Surrogate-model predictions

compound; theory; remark; work of separation [J m⁻²]
R-3m Sb(01-15) on Im-3m Na(110); ML-predicted r²SCAN+rVV10; -; 1
V3B2(201) (P4/mbm)/CaAg(001) (Cmcm) stack; ML-predicted r²SCAN+rVV10; -; 2.29
Cu2ZnSnSe4(100) (I-4)/ThOSe(001) (P4/nmm) stack; ML-predicted r²SCAN+rVV10; -; 0.43
TaO2(100) (P4_2/mnm)/ScNi2(100) (Fd-3m) stack; ML-predicted r²SCAN+rVV10; -; 2.73
Pnma Ir2Si(010) on I4/mmm TiAl3(112); ML-predicted r²SCAN+rVV10; -; 4.54
Tb(10-10) (P6_3/mmc)/Mg(0001) (P6_3/mmc) stack; ML-predicted r²SCAN+rVV10; -; 1.73
SrMg(110) (Pm-3m)/SrBiO3(011) (P2_1/c) stack; ML-predicted r²SCAN+rVV10; this method failed a lab check: work of separation; 3.64
HfSiO4(101) (I4_1/amd)/AgI(110) (F-43m) stack; ML-predicted r²SCAN+rVV10; -; 0.57
Co(100) (Fm-3m)/ZrO2(101) (P4_2/nmc) stack; ML-predicted r²SCAN+rVV10; this method failed a lab check: work of separation; 1.52
Ru(10-11) (P6_3/mmc)/K2S(111) (Fm-3m) stack; ML-predicted r²SCAN+rVV10; this method failed a lab check: work of separation; 0.72
Ni3S2(10-11) (R32)/Ta2GaC(0001) (P6_3/mmc) stack; ML-predicted r²SCAN+rVV10; -; 3.68
Cu2SnTe3(101) (Imm2)/Nb(110) (Im-3m) stack; ML-predicted r²SCAN+rVV10; -; 2.47
Li(110) (Im-3m)/PdGe(101) (Pnma) stack; ML-predicted r²SCAN+rVV10; -; 2.16
Ni2Ge(001) (Pnma)/ZrTe(10-10) (P-6m2) stack; ML-predicted r²SCAN+rVV10; -; 1.58
I4/mcm Ta5Si3(110) on I4/mmm Pt2Si(101); ML-predicted r²SCAN+rVV10; -; 4.19
ZrMo2(110) (Fd-3m)/Mg(0001) (P6_3/mmc) stack; ML-predicted r²SCAN+rVV10; -; 2.67